formula; space group; method; largest ωLO among the polar modes [cm^-1]
ordered Cd0.8Zn0.2Te; I-4; ML-DFT-r2SCAN; 178
La3O22Sn8Y; C2/c; ML-DFT-r2SCAN; 711
CrInO6Te; P-31c; ML-r²SCAN+U and HSE06; 747
SnTe2; P1; ML-r²SCAN+rVV10 and r²SCAN; 190
ZrNO4; P2/c; ML-r²SCAN+U and HSE06; 1481
Cd2Fe4Mo7Na6O38Y3; P-1; ML-r²SCAN+U and HSE06; 966
Cs2Se3Si; C2/m; ML-r²SCAN+rVV10 and r²SCAN; 484
beta-BaHfO8P2; -; ML-DFT-r2SCAN; 1228